These notes report only estimates from a machine-learned model of what the named methods would give, not calculations or measurements. Some random noise has been added.

Note that the estimated hybrid DFT (HSE06) binding energy of the complex (neutral pair from neutral constituents, energy cost of separating the pair) for the Pt_Ge–Zr_i center in diamond-cubic Ge is 1.90 eV.
Question: For a dopant-vacancy complex of composition SGa3V in Si, what is the total association energy (energy released when the vacancy and all dopants come together, all species neutral) in estimated hybrid DFT (HSE06)? Answer: about 6.79 eV.
If estimated hybrid DFT (HSE06) is used for C on Al's site next to Mn on Al's site in theta-Al2O3 (C2/m), the resulting binding energy (positive if they attract) (between neutral defects) is 0.98 eV.
This section concerns an interface between Y0.8Sr0.2O1.4 and Si (100) containing the oxygen interstitial (remark: an idealized interface; a learned potential made the glass), whose dopant segregation energy (positive if the dopant prefers the semiconductor interior to every interface site) in estimated DFT (r2SCAN) is about -0.60 eV.
The value we adopt for the estimated hybrid DFT (HSE06) total binding energy of a vacant site bordered by two Ge and two S in substitutional positions in Si (remark: all defects neutral) is 6.6 eV.
Evaluating the binding energy of the complex (neutral defects, isolated defects minus complex) for substitutional O paired with substitutional Mo in diamond-cubic Ge (Fd-3m) with estimated hybrid DFT (HSE06) gives 2.26 eV.
This section concerns a Zr interstitial paired with a H interstitial (Zr_i–H_i) in zinc blende indium phosphide (#216), whose pairing energy (energy released on pairing) for neutral defects in estimated hybrid DFT (HSE06) is 1.68 eV.
